To the reader: each result here is what a machine-learned model estimates the named functional would give, not a calculation or measurement. Some random noise has been added.

If ML-estimated r2SCAN+rVV10 is used for ZrO2(100) (polar orthorhombic hafnia structure) covered first with a sheet density of 1.2e15 Zr atoms per cm² and then with Cd(0001) (remark: this method failed a lab check: a work of adhesion's change between two substrates), the resulting film-substrate work of separation (including relaxation, with the impurity remaining on the surface where it is more stable) is about 2.1 J/m².
Turning to an interface holding B at 4.5 atoms per nm² between Pt3Sn(111) and O-ended delafossite-type PdCoO2(0001) (remark: this method has passed no lab check, and failed one on pairs that react), the ML-estimated r2SCAN+rVV10 interfacial work of separation amounts to 2.93 J/m2.
For CoAl(110)/rhombohedral MoB2-type MoB2(10-14) with H at 4.3 atoms per nm² between film and substrate (remark: not checked against measurements), ML-estimated r2SCAN gives the relaxed work of separation (impurity left on the energetically preferred surface) as 2.45 J/m².
According to ML-estimated r2SCAN, the relaxed adhesion energy (work per area to split the interface, minimized over which surface keeps the impurity) for the Mg(0001)/TiB(101) (FeB structure) interface after the addition of H at an areal density of 7.8 nm^-2 (remark: not checked against measurements) equals about 1.3 J/m2.
What does ML-estimated r2SCAN+rVV10 give for the work of separation (relaxed separated slabs minus the joined interface, per unit area, with the impurity on its preferred side) of Cd(0001) bonded to anti-rutile-type Ti2N(110) with H at an areal density of 13.1 nm^-2 in between (remark: this method has passed no lab check, and failed one on pairs that react)? 0.9 J/m².
Q: What is the ML-estimated r2SCAN relaxed adhesion energy (work per area to split the interface, minimized over which surface keeps the impurity) for the NiAl(110)/Si-ended 312 MAX-type Ti3SiC2(0001) interface after the addition of H impurities at 2.2e14 cm⁻² (remark: not checked against measurements)? A: 2.12 J/m².
The value we adopt for the ML-estimated r2SCAN relaxed adhesion energy (work per area to split the interface, minimized over which surface keeps the impurity) of an overlayer of Cu(111) on Co2Si-type Ni2Si(210) with 6.4 atoms of F per square nanometre at the buried interface (remark: not checked against measurements) is 0.8 J/m².
For the relaxed interfacial work of separation of an interface holding an amount of S equivalent to 0.75 ML between Au(111) and rock salt-type KCl(001) (remark: this method failed a lab check: a work of adhesion's change between two substrates), ML-estimated r2SCAN+rVV10 yields 0.56 J/m2.
Checked the ML-estimated r2SCAN+rVV10 relaxed work of adhesion for the Ag(111)/Ti5Si3(10-10) (Mn5Si3 structure) interface after the addition of an amount of B equivalent to 0.95 ML (remark: this method has passed no lab check, and failed one on pairs that react) and got about 2.09 J/m².
We consider corundum-type Al2O3(0001) covered first with Al at a coverage of 0.89 ML and then with Sb(0001) (remark: not checked against measurements), for which the ML-estimated r2SCAN relaxed separation energy per unit area is 0.79 J/m2.
With ML-estimated r2SCAN, the relaxed separation work (lower of the values for leaving the impurity on the film or on the substrate) for Ir(111) bonded to rock salt-type VN(001) with 3.3 atoms/nm² of Al in between (remark: not checked against measurements) is 1.39 J/m².
ML-estimated r2SCAN | In(101) on B-ended TaB2(0001) (aluminium diboride structure) with Cl at 4.0 atoms per nm² where the two meet (remark: not checked against measurements) | interfacial work of separation | 0.6 J/m²
For the CoAl(110)/Hf-ended aluminium diboride-type HfB2(0001) boundary decorated with B at 9.4 atoms per nm² (remark: this method has passed no lab check, and failed one on pairs that react), the ML-estimated r2SCAN+rVV10 relaxed interfacial work of separation is 4.6 J/m².
System: an overlayer of Cu(111) on MoO3(100) (molybdite structure) with 1/3 ML of H at the buried interface (remark: not checked against measurements); functional: ML-estimated r2SCAN; film-substrate work of separation (including relaxation, with the impurity remaining on the surface where it is more stable): 0.7 J/m².
At the ML-estimated r2SCAN+rVV10 level, the relaxed work of separation for Pd(001) bonded to C-ended WC(0001) (tungsten carbide structure) with 11.4 atoms/nm² of S in between (remark: this method has passed no lab check, and failed one on pairs that react) is about 1.2 J/m2.
System: NiAl(110) on C40-type VSi2(11-21) with 4.8 atoms/nm² of Mn where the two meet (remark: this method has passed no lab check, and failed one on pairs that react); functional: ML-estimated r2SCAN+rVV10; interfacial work of separation: about 3.1 J/m².
The ML-estimated r2SCAN+rVV10 value of the work of separation (relaxed, with the impurity staying on whichever surface gives the lower energy) for the Sn(100)/niobium monoxide-type NbO(110) boundary decorated with 1.4e15 atoms/cm² of H (remark: this method has passed no lab check, and failed one on pairs that react) is about 0.9 J/m².
Estimated work of separation after relaxation for orthorhombic perovskite-type LaScO3(100) coated with Al(001), with F impurities at 7.7e14 cm⁻² at the boundary (remark: not checked against measurements) (ML-estimated r2SCAN): 1.7 J/m².
